Machine-learning estimates, not calculations

Ag(111) on polar orthorhombic hafnia-type ZrO2(110) was studied in ML-predicted r²SCAN+rVV10 (remark: this method failed a lab check: a work of adhesion's change between two substrates), where its work of separation equals 0.92 J/m². Within ML-predicted r²SCAN+rVV10, Pb(110) [Fm-3m] with a CuAu3(110) [Pm-3m] overlayer is found to have a work of separation of 1.82 J/m². Within ML-predicted r²SCAN+rVV10, LuRh2(100) [Fd-3m] with a Ni2Ge(100) [Pnma] overlayer is found to have a work of separation of 3.38 J/m². Y2BiO2(001) [I4/mmm] with a FeRh(100) [Pm-3m] overlayer was studied in ML-predicted r²SCAN+rVV10, where its work of separation equals 2.59 J/m².